BaAu2SnS4 (space group I222, No. 23) | ML-r2SCAN+rVV10 | shear modulus: 11.3 GPa
Ba2Ni2Al (space group R-3m, No. 166) | ML-r2SCAN+rVV10 | shear modulus: 9.9 GPa
LiCr2Cs2F15 (space group P6322) | ML-r2SCAN+U | shear modulus: 6.0 GPa
Zr4FeCoC6 (space group C2/c, No. 15) | ML-r2SCAN | shear modulus: 140 GPa